{"compound": "tetragonal Mg4SrSe5", "space_group": "I-4", "method": "ML-r2SCAN+rVV10 shifted to the HSE06 gap", "V-number": 16.9}
{"compound": "monoclinic Fr2(SeH)Br", "space_group": "P2_1/m", "method": "ML-r2SCAN shifted to the HSE06 gap", "index of refraction at 589 nm": 1.82}
{"compound": "Mg12ZrPd6Pt2Rh3", "space_group": "Pmm2", "method": "ML-DFT-r2SCAN", "light transmittance τv of a 10 nm layer [%]": 30.6}
{"compound": "rhombohedral ZnSn(BO3)2", "space_group": "R-3", "system": "vacancy on the oxygen sublattice", "method": "ML-r2SCAN with HSE06 band edges", "remark": "further charges may be stable", "(0/−1) thermodynamic transition level below the conduction band edge [eV]": 0.46}